| Formula | Functional | Result |
|---|---|---|
| Al₀.₁₂₅Ga₀.₈₇₅As₀.₉₃₇₅P₀.₀₆₂₅/In₀.₁₈₇₅Al₀.₄₃₇₅Ga₀.₃₇₅As₀.₈₁₂₅P₀.₁₈₇₅ heterostructure on In₀.₄₈₂Al₀.₅₁₈As(001) | ML-HSE06+SOC | estimated band gap of In₀.₁₈₇₅Al₀.₄₃₇₅Ga₀.₃₇₅As₀.₈₁₂₅P₀.₁₈₇₅ 1.45 eV |
| CdSe/Al₀.₉₃₇₅Ga₀.₀₆₂₅As₀.₃₁₂₅Sb₀.₆₈₇₅ heterostructure on CdTe(001) | ML-HSE06+SOC | estimated band gap of Al₀.₉₃₇₅Ga₀.₀₆₂₅As₀.₃₁₂₅Sb₀.₆₈₇₅ 0.68 eV |
| SiGe (Ge content 46.875%)/SiGe (Ge content 9.375%) heterostructure on Si₀.₂₅Ge₀.₇₅(110) | ML-HSE06+SOC | estimated band gap of Si₀.₉₀₆₂₅Ge₀.₀₉₃₇₅ 0.89 eV |
| Al0.6875Ga0.3125As/GaAs0.5P0.5 on GaP(001) | ML-HSE06+SOC | estimated band gap of GaAs₀.₅P₀.₅ 1.82 eV |
| InAlAs (In content 75%)/In₀.₁₈₇₅Al₀.₂₅Ga₀.₅₆₂₅P₀.₃₁₂₅Sb₀.₆₈₇₅ heterostructure on In₀.₂₅Al₀.₇₅Sb(001) | ML-HSE06+SOC | estimated band gap of In₀.₁₈₇₅Al₀.₂₅Ga₀.₅₆₂₅P₀.₃₁₂₅Sb₀.₆₈₇₅ 0.502 eV |
| GaAsP (P content 37.5%)/GeSn (Sn content 9.375%) heterostructure on GaAs₀.₆₈₇₅P₀.₃₁₂₅(001) | ML-HSE06+SOC | estimated band gap of Ge₀.₉₀₆₂₅Sn₀.₀₉₃₇₅ 0.367 eV |
| ZnTe/Hg₀.₃₇₅Cd₀.₆₂₅S₀.₆₈₇₅Te₀.₃₁₂₅ heterostructure on MgSe(001) | ML-HSE06+SOC | estimated band gap of Hg₀.₃₇₅Cd₀.₆₂₅S₀.₆₈₇₅Te₀.₃₁₂₅ 0.78 eV |
| In₀.₁₂₅Ga₀.₈₇₅As₀.₁₈₇₅Sb₀.₈₁₂₅/Zn₀.₇₅Mg₀.₂₅S₀.₂₅Se₀.₇₅ heterostructure on InP(110) | ML-HSE06+SOC | estimated band gap of Zn₀.₇₅Mg₀.₂₅S₀.₂₅Se₀.₇₅ 2.13 eV |
| SiGe (Ge content 90.625%)/Si heterostructure on Si₀.₀₉₃₇₅Ge₀.₉₀₆₂₅(001) | ML-HSE06+SOC | estimated band gap of Si 0.526 eV |
| In0.4375Al0.3125Ga0.25As/ZnS on InP(001) | ML-HSE06+SOC | estimated band gap of ZnS 1.82 eV |
| In₀.₆₈₇₅Al₀.₃₁₂₅As₀.₆₈₇₅Sb₀.₃₁₂₅/AlGaSb (Al content 43.75%) heterostructure on Al₀.₆₈₇₅Ga₀.₃₁₂₅Sb(001) | ML-HSE06+SOC | estimated band gap of Al₀.₄₃₇₅Ga₀.₅₆₂₅Sb 1.09 eV |
| GaAs/In₀.₁₈₇₅Al₀.₃₁₂₅Ga₀.₅As heterostructure on GaAs(001) | ML-HSE06+SOC | estimated band gap of In₀.₁₈₇₅Al₀.₃₁₂₅Ga₀.₅As 1.53 eV |
| Ge/SiGe (Ge content 84.375%) heterostructure on Si(110) | ML-HSE06+SOC | estimated band gap of Si₀.₁₅₆₂₅Ge₀.₈₄₃₇₅ 0.436 eV |
| AlSb/In₀.₂₅Al₀.₇₅As₀.₂₅Sb₀.₇₅ heterostructure on GaSb(001) | ML-HSE06+SOC | estimated band gap of In₀.₂₅Al₀.₇₅As₀.₂₅Sb₀.₇₅ 1.41 eV |
| In₀.₁₂₅Al₀.₈₇₅As₀.₅₆₂₅Sb₀.₄₃₇₅/GaPSb (Sb content 50%) heterostructure on AlAs(001) | ML-HSE06+SOC | estimated band gap of GaP₀.₅Sb₀.₅ 1.25 eV |
| CdSe0.1875Te0.8125/Cd0.6875Mg0.3125Te on CdTe(110) | ML-HSE06+SOC | estimated band gap of Cd₀.₆₈₇₅Mg₀.₃₁₂₅Te 1.74 eV |
| AlGaAs (Al content 18.75%)/SiGe (Ge content 37.5%) heterostructure on GaAs(001) | ML-HSE06+SOC | estimated band gap of Si₀.₆₂₅Ge₀.₃₇₅ 0.83 eV |
| In₀.₃₁₂₅Al₀.₅Ga₀.₁₈₇₅As/GaAsP (P content 56.25%) heterostructure on In₀.₀₆₂₅Al₀.₉₃₇₅As(110) | ML-HSE06+SOC | estimated band gap of GaAs₀.₄₃₇₅P₀.₅₆₂₅ 1.53 eV |
| In0.25Ga0.75As/GaP0.5Sb0.5 on GaAs0.8125P0.1875(001) | ML-HSE06+SOC | estimated band gap of GaP₀.₅Sb₀.₅ 1.16 eV |
| In₀.₆₈₇₅Al₀.₁₂₅Ga₀.₁₈₇₅As/In₀.₃₇₅Al₀.₂₅Ga₀.₃₇₅As heterostructure on GaAs(001) | ML-HSE06+SOC | estimated band gap of In₀.₃₇₅Al₀.₂₅Ga₀.₃₇₅As 1.22 eV |
| ZnMgS (Zn content 56.25%)/Zn₀.₃₁₂₅Mg₀.₆₈₇₅S₀.₈₇₅Se₀.₁₂₅ heterostructure on GaAs(001) | ML-HSE06+SOC | estimated band gap of Zn₀.₃₁₂₅Mg₀.₆₈₇₅S₀.₈₇₅Se₀.₁₂₅ 3.78 eV |
| In₀.₅₆₂₅Al₀.₄₃₇₅As₀.₄₃₇₅P₀.₅₆₂₅/InGaAs (In content 75%) heterostructure on GaAs(001) | ML-HSE06+SOC | estimated band gap of In₀.₇₅Ga₀.₂₅As 0.492 eV |
| AlAsP (P content 31.25%)/InGaAs (In content 43.75%) heterostructure on GaAs(001) | ML-HSE06+SOC | estimated band gap of In₀.₄₃₇₅Ga₀.₅₆₂₅As 0.79 eV |
| AlPSb (Sb content 62.5%)/Al₀.₁₂₅Ga₀.₈₇₅As₀.₈₁₂₅Sb₀.₁₈₇₅ heterostructure on InP(110) | ML-HSE06+SOC | estimated band gap of Al₀.₁₂₅Ga₀.₈₇₅As₀.₈₁₂₅Sb₀.₁₈₇₅ 0.69 eV |